Estimated by a model fitted to DFT

| Crystal | Symmetry | Case | Theory | Result |
|---|---|---|---|---|
| rutile titanium dioxide | P4_2/mnm, tetragonal | Na–Ge complex (Na_Ti–Ge_Ti) | ML-DFT-HSE06 | binding energy of the complex (positive if bound) for Ge_Ti^0 + Na_Ti^- ⇌ (Ge_Ti-Na_Ti)^- 0.19 eV |
| 4H-silicon carbide | - | Li–vacancy complex (Li_i–Vac_C) | surrogate DFT-HSE06 | binding energy of the complex (positive if bound) for Vac_C^0 + Li_i^+ ⇌ (Vac_C-Li_i)^+ 1.48 eV |
| IGZO | P2/m, monoclinic | Sn–As complex (Sn_Ga–As_O), alloy with ordered site occupancy | surrogate DFT-HSE06 | binding energy of the complex (positive if bound) for As_O^0 + Sn_Ga^+ ⇌ (As_O-Sn_Ga)^+ 0.11 eV |
| theta-alumina | C2/m, monoclinic | K–Ga complex (K_Al–Ga_Al) | estimated DFT-HSE06 | binding energy of the complex (positive if bound) for Ga_Al^0 + K_Al^2+ ⇌ (Ga_Al-K_Al)^2+ 0.01 eV |
| monoclinic hafnium oxide | P2_1/c, monoclinic | N–N complex (N_i–N_O) | ML-DFT-HSE06 | binding energy of the complex (positive if bound) for N_O^2+ + N_i^2+ ⇌ (N_O-N_i)^4+ 0.96 eV |
| gallium arsenide | - | Fe–Ga complex (Fe_i–Ga_As) | ML-estimated DFT-HSE06 | binding energy of the complex (positive if bound) for Ga_As^+ + Fe_i^+ ⇌ (Ga_As-Fe_i)^2+ 0.55 eV |
| cubic indium oxide | - | vacancy–Hf complex (Vac_O–Hf_In) | surrogate DFT-HSE06 | binding energy of the complex (positive if bound) for neutral pair from neutral constituents -0.56 eV |
| gallium phosphide | - | Li–Cd complex (Li_i–Cd_Ga) | ML-DFT-HSE06 | binding energy of the complex (positive if bound) for Fermi energy at the valence band edge 0.52 eV |
| MgO | Fm-3m | Ge on Mg's site next to Y on Mg's site | ML-estimated DFT-HSE06 | binding energy of the complex (positive if bound) for Fermi energy at the conduction band edge 1.27 eV |
| zinc oxide | - | Zr–F complex (Zr_Zn–F_O) | ML-estimated DFT-HSE06 | binding energy of the complex (positive if bound) for F_O^+ + Zr_Zn^2+ + 2 e⁻ ⇌ (F_O-Zr_Zn)^+ -0.73 eV |
| A-type lanthanum oxide | - | Se–C complex (Se_O–C_O) | ML-predicted DFT-HSE06 | binding energy of the complex (positive if bound) for C_O^4+ + Se_O^0 ⇌ (C_O-Se_O)^4+ 1.08 eV |
| ordered Hf0.5Zr0.5O2 | Pc, monoclinic | In–Al complex (In_Hf–Al_Zr), alloy with ordered site occupancy | estimated DFT-HSE06 | binding energy of the complex (positive if bound) for Al_Zr^0 + In_Hf^0 ⇌ (Al_Zr-In_Hf)^0 1.2 eV |
| CuAu-type In0.5Ga0.5As | - | Fe–Al complex (Fe_i–Al_In), alloy with ordered site occupancy | ML-DFT-HSE06 | binding energy of the complex (positive if bound) for Fermi energy at mid-gap 0.09 eV |
| α-quartz SiO2 | P3221 | Ca on Si's site next to Ga on Si's site | estimated DFT-HSE06 | binding energy of the complex (positive if bound) for Ca_Si^- + Ga_Si^- ⇌ (Ca_Si-Ga_Si)^2- -0.22 eV |
| germanium | - | Na–O complex (Na_i–O_Ge) | ML-estimated DFT-HSE06 | binding energy of the complex (positive if bound) for neutral pair from neutral constituents 1.17 eV |
| α-calcium fluoride | - | Zn–N complex (Zn_Ca–N_F) | estimated DFT-HSE06 | binding energy of the complex (positive if bound) for N_F^2- + Zn_Ca^2- ⇌ (N_F-Zn_Ca)^4- -0.79 eV |
| beta-silicon nitride | - | Mn–Mn complex (Mn_i–Mn_i) | surrogate DFT-HSE06 | binding energy of the complex (positive if bound) for Fermi energy at mid-gap 1.06 eV |
| tetragonal strontium titanate | - | Mn–Si complex (Mn_i–Si_O) | estimated DFT-HSE06 | binding energy of the complex (positive if bound) for Si_O^2- + Mn_i^0 ⇌ (Si_O-Mn_i)^2- 0.39 eV |
| diamond cubic Si | Fd-3m | Al on Si's site next to a vacancy of Si | ML-DFT-HSE06 | binding energy of the complex (positive if bound) for Al_Si^- + Vac_Si^- ⇌ (Al_Si-Vac_Si)^2- 0.83 eV |
| gallium antimonide | - | H–Lu complex (H_i–Lu_Ga) | surrogate DFT-HSE06 | binding energy of the complex (positive if bound) for Lu_Ga^0 + H_i^+ ⇌ (Lu_Ga-H_i)^+ 0.25 eV |
| monoclinic zirconia | - | N–Cr complex (N_i–Cr_i) | estimated DFT-HSE06 | binding energy of the complex (positive if bound) for Cr_i^3+ + N_i^2+ ⇌ (Cr_i-N_i)^5+ -0.79 eV |
| gallium nitride | - | Ti–Ba complex (Ti_Ga–Ba_Ga) | ML-predicted DFT-HSE06 | binding energy of the complex (positive if bound) for Fermi energy at the valence band edge 0.07 eV |
| hafnium silicate | I4_1/amd, tetragonal | W–Ag complex (W_Si–Ag_Si) | ML-predicted DFT-HSE06 | binding energy of the complex (positive if bound) for neutral pair from neutral constituents 5.59 eV |
| zinc-blende ZnS | F-43m | Ta on Zn's site next to Ta on Zn's site | estimated DFT-HSE06 | binding energy of the complex (positive if bound) for Ta_Zn^+ + Ta_Zn^+ ⇌ (Ta_Zn-Ta_Zn)^2+ -0.26 eV |
| aluminum nitride | - | Se–B complex (Se_N–B_Al) | ML-DFT-HSE06 | binding energy of the complex (positive if bound) for neutral pair from neutral constituents 1.35 eV |
| sinoite (disilicon dinitride oxide) | - | Fe–Fe complex (Fe_Si–Fe_Si) | ML-estimated DFT-HSE06 | binding energy of the complex (positive if bound) for Fe_Si^- + Fe_Si^- ⇌ (Fe_Si-Fe_Si)^2- -0.37 eV |
| aluminum arsenide | - | K–S complex (K_i–S_As) | ML-predicted DFT-HSE06 | binding energy of the complex (positive if bound) for neutral pair from neutral constituents 0.13 eV |
| zincblende Si0.5Ge0.5 | - | Se–N complex (Se_Ge–N_Si), alloy with ordered site occupancy | ML-DFT-HSE06 | binding energy of the complex (positive if bound) for neutral pair from neutral constituents 1.99 eV |
| cadmium telluride | - | O–F complex (O_i–F_Te) | estimated DFT-HSE06 | binding energy of the complex (positive if bound) for F_Te^- + O_i^0 ⇌ (F_Te-O_i)^- 0.69 eV |
| beta-Ga2O3 | C2/m | As on O's site next to interstitial Co | ML-DFT-HSE06 | binding energy of the complex (positive if bound) for As_O^0 + Co_i^2+ ⇌ (As_O-Co_i)^2+ 0.48 eV |
| zircon (ZrSiO4) | - | N–N complex (N_O–N_O) | ML-predicted DFT-HSE06 | binding energy of the complex (positive if bound) for neutral pair from neutral constituents 1.19 eV |
| α-quartz germanium dioxide | P3_121, trigonal | Zr–Mg complex (Zr_Ge–Mg_Ge) | ML-predicted DFT-HSE06 | binding energy of the complex (positive if bound) for Fermi energy at the conduction band edge 0.17 eV |